{"compound": "RhPdZn6", "space_group": "Pmm2", "method": "ML-DFT-r2SCAN", "plasma frequency [eV]": 5.99}
{"compound": "tetragonal Cs4CrS4", "space_group": "P4_2/nmc", "system": "Cs-on-Cr antisite, at the allowed chemical potentials that minimize its formation energy", "method": "ML-r2SCAN+rVV10 with HSE06 band edges", "remark": "further charges may be stable", "formation energy with Fermi level in mid gap [eV]": 2.90}
{"compound": "cubic Sc2AuGa", "space_group": "Fm-3m", "method": "ML-DFT-r2SCAN", "energy of formation [eV/atom]": -0.75}
{"compound": "rock-salt NdTe(100)/orthorhombic PbZrO3(100) Schottky contact", "method": "ML-r2SCAN+rVV10 with HSE06 band edges", "remark": "this method failed a lab check; 4f levels left out", "electron barrier [eV]": 1.00}
{"compound": "LuVO4", "space_group": "I41/a", "system": "Si on V's site", "method": "ML-DFT-HSE06", "remark": "further charges may be stable", "transition level above valence band (+1/0) [eV]": 0.63}
{"compound": "melt-quenched amorphous Al0.52Si0.48OxNy (N/(N+O) = 0.16)", "method": "ML-DFT-r2SCAN", "remark": "a learned potential made the glass", "static dielectric constant": 6.85}
{"compound": "ScIr on ZnS(001)", "method": "ML-DFT-r2SCAN", "interface energy [J/m²]": 0.10}
{"compound": "ZnBeS2", "space_group": "Pmn21", "system": "(110) surface, from the bulk band edges", "method": "ML-r2SCAN+rVV10", "ionization energy [eV]": 6.31}
{"compound": "monoclinic ZnSr2CaTe4", "space_group": "P2/m", "method": "ML-r2SCAN and r2SCAN+rVV10", "electronic permittivity": 6.40}
{"compound": "monoclinic RbNiO2", "space_group": "C2/m", "system": "(Rb_Ni + Ni_Rb) defect complex, charge: 0", "method": "ML-r2SCAN+U", "energy to exchange two nearby atoms [eV]": 3.81}
{"compound": "Pt", "system": "dilute limit of Rh doping", "method": "ML-DFT-r2SCAN", "heat of solution from its element [eV]": -0.20}
{"compound": "tetragonal CaGa2Al4(1 0 0)", "space_group": "P4_2/mnm", "method": "ML-DFT-r2SCAN", "work function [eV]": 3.62}
{"compound": "Ba8Pd2Au3", "space_group": "C2/m", "system": "Au and Pd on each other's sites, charge: 0", "method": "ML-DFT-r2SCAN", "energy to exchange two nearby atoms [eV]": -0.06}
{"compound": "BaSr3Pd8", "space_group": "R3m", "method": "ML-DFT-r2SCAN", "remark": "without LO-TO splitting", "top optical phonon [cm-1]": 202}
{"compound": "melt-quenched amorphous Ca0.67Sn0.21Al0.12O1.27", "method": "ML-r2SCAN+rVV10", "remark": "a learned potential made the glass", "density [g/cm³]": 3.84}
{"compound": "orthorhombic HfZr2Mo(0 1 0)", "space_group": "Immm", "method": "ML-DFT-r2SCAN", "work function [eV]": 4.18}
{"compound": "Pt(100)/1L HfSe2", "method": "ML-r2SCAN+rVV10", "unrelaxed work of separation [J/m²]": 1.46}
{"compound": "hcp Er(0001)/tetragonal PbTiO3(100) Schottky contact", "method": "ML-r2SCAN+rVV10 with HSE06 band edges", "remark": "this method failed a lab check; 4f levels left out", "electron barrier [eV]": 0.18}
{"compound": "amorphous Ta38Si37Y25 oxynitride with 12% N", "method": "ML-DFT-r2SCAN", "remark": "a learned potential made the glass", "estimated gap with tail states [eV]": 3.30}
{"compound": "interface of KTa0.5Nb0.5O3 with KNbO3, pseudomorphic on K0.5Ag0.5TaO3(001)", "method": "an ML model of a dielectric-dependent hybrid+SOC", "remark": "this method failed a lab check", "electron barrier from the first layer into the second [eV]": -0.30}
{"compound": "hexagonal NbIn5B6", "space_group": "P-62m", "method": "ML-DFT-r2SCAN", "plasma frequency [eV]": 5.33}
{"compound": "amorphous Si46Al45Ti9 oxynitride with 7% N", "method": "an ML model of a learned potential", "density [g/cm³]": 2.61}
{"compound": "orthorhombic La2CoRh4B4", "space_group": "Fmmm", "method": "ML-r2SCAN, quasi-harmonic to first order", "mean linear thermal expansion at 300 K by r2SCAN [10⁻⁶/K]": 7.9}
{"compound": "Mo impurity in Ni at T = 600 K", "method": "ML-DFT-r2SCAN", "free energy of segregation to grain boundaries [eV]": -0.28}